Estimates for ideal, clean interfaces

orthorhombic IrGe(011) on a L12 ScRh<sub>3</sub>(100) substrate
functional: ML-estimated r2SCAN+rVV10
interface separation energy: 3.54 J/m²

interface between Al<sub>3</sub>Sc(111) and barium oxide (001)
functional: ML-estimated r2SCAN+rVV10
remark: this method failed a lab check: a work of adhesion's change between two substrates
work of interfacial separation per unit area: 0.82 J/m²

orthorhombic iridium monosilicide (011) on a tetragonal dicobalt boride (110) substrate
functional: ML-estimated r2SCAN+rVV10
interface separation energy: 4.27 J/m²

cubic zinc selenide (110) on a c-BN(110) substrate
functional: ML-estimated r2SCAN+rVV10
interface separation energy: 0.29 J/m²